Surrogate-model predictions

{"compound": "Fm-3m LaSb(100) on Fm-3m KCl(100)", "method": "ML-estimated r2SCAN+rVV10", "remark": "this method failed a lab check: work of separation", "work of separation [J/m²]": 0.56}
{"compound": "cubic strontium titanate (100) with a CsCl-type NdCd(111) overlayer", "method": "ML-estimated r2SCAN+rVV10", "remark": "this method failed a lab check: work of separation", "work of separation [J/m²]": 2.31}
{"compound": "orthorhombic SrCaSn(100) with a cubic scandium oxide (100) overlayer", "method": "ML-estimated r2SCAN+rVV10", "work of separation [J/m²]": 1.97}
{"compound": "orthorhombic dimolybdenum carbide (111) with a tetragonal molybdenum disilicide (001) overlayer", "method": "ML-estimated r2SCAN+rVV10", "work of separation [J/m²]": 4.19}
{"compound": "orthorhombic Ba2ZnAs2(010) with a hexagonal scandium diboride (11-20) overlayer", "method": "ML-estimated r2SCAN+rVV10", "remark": "this method failed a lab check: work of separation", "work of separation [J/m²]": 1.22}
{"compound": "Pm-3m NiAl(111) on Pnma Co2Si(101)", "method": "ML-estimated r2SCAN+rVV10", "work of separation [J/m²]": 4.31}
{"compound": "cubic strontium fluoride (110) with an orthorhombic Cu3Sn(001) overlayer", "method": "ML-estimated r2SCAN+rVV10", "remark": "this method failed a lab check: work of separation", "work of separation [J/m²]": 0.34}
{"compound": "ilmenite-type calcium stannate (10-14) with a zinc-blende beryllium telluride (110) overlayer", "method": "ML-estimated r2SCAN+rVV10", "work of separation [J/m²]": 1.31}
{"compound": "P63/mcm Nb5N6(10-10) on P-6m2 MoP(10-10)", "method": "ML-estimated r2SCAN+rVV10", "work of separation [J/m²]": 3.12}
{"compound": "hexagonal Sc5Ge3(10-10) with a fcc silver(111) overlayer", "method": "ML-estimated r2SCAN+rVV10", "work of separation [J/m²]": 2.29}
{"compound": "hexagonal silicon nitride (11-20) with an orthorhombic chrome carbide (101) overlayer", "method": "ML-estimated r2SCAN+rVV10", "remark": "this method failed a lab check: work of separation", "work of separation [J/m²]": 4.05}
{"compound": "α-Cr2O3(01-12) with a rhombohedral antimony telluride (0001) overlayer", "method": "ML-estimated r2SCAN+rVV10", "work of separation [J/m²]": 0.46}
{"compound": "trigonal lanthanum oxide (01-11) with an α-MoB(001) overlayer", "method": "ML-estimated r2SCAN+rVV10", "remark": "this method failed a lab check: work of separation", "work of separation [J/m²]": 1.33}
{"compound": "cubic YPd3(100) with a titanium disilicide (001) [Cmcm] overlayer", "method": "ML-estimated r2SCAN+rVV10", "work of separation [J/m²]": 3.55}
{"compound": "cubic NiMnSb(111) with a monoclinic molybdenum dioxide (10-1) overlayer", "method": "ML-estimated r2SCAN+rVV10", "work of separation [J/m²]": 2.23}
{"compound": "tetragonal bismuth oxyfluoride (001) with a L21 Co2MnAl(100) overlayer", "method": "ML-estimated r2SCAN+rVV10", "remark": "this method failed a lab check: work of separation", "work of separation [J/m²]": 1.36}
{"compound": "tetragonal dihafnium silicide (211) with a cubic CoGa(111) overlayer", "method": "ML-estimated r2SCAN+rVV10", "work of separation [J/m²]": 4.45}
{"compound": "barium(110)/C54-structured titanium disilicide (111)", "method": "ML-estimated r2SCAN+rVV10", "remark": "this method has passed no lab check, and failed one on pairs that react", "work of separation [J/m²]": 1.8}
{"compound": "P63/mmc Zr(10-10) on Fm-3m Pd(100)", "method": "ML-estimated r2SCAN+rVV10", "work of separation [J/m²]": 5.37}
{"compound": "tetragonal neodymium oxytelluride (103) with a monoclinic zinc diarsenide (010) overlayer", "method": "ML-estimated r2SCAN+rVV10", "work of separation [J/m²]": 0.53}
{"compound": "vanadium(110)/aluminum fluoride (10−10)", "method": "ML-estimated r2SCAN+rVV10", "remark": "this method failed a lab check: a work of adhesion's change between two substrates", "work of separation [J/m²]": 1.41}
{"compound": "tetragonal germanium dioxide (100) with a tetragonal tungsten monoboride (112) overlayer", "method": "ML-estimated r2SCAN+rVV10", "remark": "this method failed a lab check: work of separation", "work of separation [J/m²]": 1.66}
{"compound": "Cmcm CsCuO(110) on I4/m CsAgO(101)", "method": "ML-estimated r2SCAN+rVV10", "work of separation [J/m²]": 0.51}
{"compound": "I4/mcm Hf2Si(001) on Fm-3m CrN(100)", "method": "ML-estimated r2SCAN+rVV10", "remark": "this method failed a lab check: work of separation", "work of separation [J/m²]": 3.38}